Surrogate-model predictions

Q: What does estimated HSE give for Sb hopping between interstitial positions in wurtzite BeO (singly positive)?
A: The migration barrier is 1.68 eV.

Q: What does ML-predicted r²SCAN give for Co hopping between interstitial positions in 4H-SiC (net charge 0)?
A: The migration barrier is 1.5 eV.

Q: What does surrogate r²SCAN give for vacancy-assisted diffusion of substitutional F on O sites in tetragonal SrTiO$_3$ (singly positive)?
A: The migration barrier is 1.66 eV.

Task: estimate the ML-predicted HSE result for a Sb-on-Mo substitution next to a S-site vacancy in 2H-MoS$_2$ (P6$_3$/mmc, no. 194).
Answer: binding energy (positive if they attract) (Sb_Mo(-1) + v_S(-1) → Sb_Mo–v_S(-2)) -0.04 eV

Q: What does ML-predicted HSE give for Al on Ce's site next to Cd on Ce's site in ceria (CeO2) (Fm-3m) (remark: shallow levels aren't counted)?
A: The transition level above valence band (+2/+1) is 0.39 eV.

Q: What does surrogate HSE give for As on La's site next to Ta on La's site in rhombohedral LaAlO3 (R-3c) (remark: shallow levels aren't counted)?
A: The transition level above valence band (-1/-2) is 4.53 eV.

Task: estimate the ML-HSE result for a Sn-site vacancy next to Mn at an interstitial site in rutile SnO$_2$.
Answer: binding energy (positive if they attract) (v_Sn(-1) + Mn_i(+2) → v_Sn–Mn_i(+1)) 5.22 eV

Task: estimate the estimated HSE result for a Sn-on-Si substitution next to an O-site vacancy in α-quartz SiO$_2$ (P3$_2$21, no. 154).
Answer: binding energy (positive if they attract) (Fermi level at the conduction band's bottom) 2.14 eV

Task: estimate the ML-HSE result for a vacancy of Al next to interstitial Cu in α-Al2O3 (R-3c).
Answer: binding energy (positive if they attract) (v_Al(-1) + Cu_i(+2) → v_Al–Cu_i(+1)) 3.64 eV

Task: estimate the estimated HSE result for a C-on-O substitution next to a Li-on-Hf substitution in HfZrO$_4$ (Pc, no. 7) (alloy in an ordered configuration) (remark: shallow levels aren't counted).
Answer: transition level above valence band (+5/+3) 1.11 eV

Q: What does ML-predicted HSE give for Fe at an interstitial site next to vanadium at an interstitial site in monoclinic ZrO$_2$ (P2$_1$/c, no. 14) (remark: shallow levels aren't counted)?
A: The transition level above valence band (+5/+4) is 1.87 eV.

Q: What does surrogate HSE give for a Ta-on-Hf substitution next to a W-on-Hf substitution in m-HfO$_2$?
A: The binding energy (positive if they attract) (Ta_Hf(+1) + W_Hf(0) → Ta_Hf–W_Hf(+1)) is 0.06 eV.